Estimated by a model fitted to DFT

| crystal | symmetry | case | theory | neutral binding energy [eV] |
|---|---|---|---|---|
| HfO2 | Pca21 | extra, interstitial O atom beside interstitial Fe | estimated HSE06 | 2.86 |